ML-DFT (r2SCAN) gives Zr6RuZn5 (P3m1, No. 156) a position of the reflectivity dip of 445 nm.